Machine-learned estimates follow: all values approximate what the named method would give, and none is a calculation or measurement. Some random noise has been added.

For reference, the ML-HSE06 neutral-pair binding energy (positive when the pair is more stable than its separate neutral parts) for an extra Al atom between lattice sites adjacent to a single Hf atom replacing Si in SiGe, ordered as zinc blende (the real alloy is random) is 2.6 eV.
Applied to interstitial Cl at the buried interface of Cu-covered Si(001) (remark: an idealized interface), ML-r2SCAN gives the segregation energy (dopant energy at the best interface site minus that inside the semiconductor) as about -1.8 eV.
This section concerns Si (Fd-3m) containing In on a host lattice site and Sr on a host lattice site as nearest neighbours, whose association energy (energy released on pairing, with all species neutral) in ML-HSE06 is 0.8 eV.
The value we adopt for the ML-HSE06 pair binding energy (energy of the isolated neutral defects minus that of the neutral pair) of a complex of a vacancy left by a missing Al atom and Mo at a site normally held by La at nearest-neighbour separation in rhombohedral LaAlO3 is 2.4 eV.
For the binding energy (separated minus paired, all defects neutral) for the nearest-neighbour pair of the Ni interstitial and H occupying one C site in 3C-SiC, the ML-HSE06 value is 4.54 eV.
We report the ML-r2SCAN best-site segregation energy for an extra Hf atom between lattice sites at the ZrGe2 (C49)/SiGe(110) interface (remark: an idealized interface) as about -2.38 eV.
The ML-r2SCAN value of the best-site segregation energy for an interface between W and SiGe(001) containing the Al_i defect (remark: an idealized interface) is -2.73 eV.
Our ML-HSE06 estimate of the neutral-pair binding energy (positive when the pair is more stable than its separate neutral parts) for an extra Hf atom between lattice sites paired with the H-on-Ge substitution at nearest-neighbour distance in SiGe is about 2.69 eV.
Turning to a film of Sn(100) on polar orthorhombic hafnia-type ZrO2(110) with N at 3.6 atoms per nm² at the interface (remark: not checked against measurements), the ML-r2SCAN relaxed work of separation (cost per unit area of detaching the film, with the impurity on the more favourable face) amounts to 1.2 J/m².
Entry for interstitial Mn at the Ge(110) face beneath a layer of V3Pd (remark: an idealized interface): ML-r2SCAN segregation energy (final minus initial energy as the dopant leaves the semiconductor interior for the best interface site) = -2.41 eV.
In this work, the pair stabilization energy (energy saved by combining two neutral defects into a neutral complex) for a defect pair in zinc-blende AlAs with an interstitial Au atom next to substitutional N on the As site at the ML-HSE06 level is 0.6 eV.
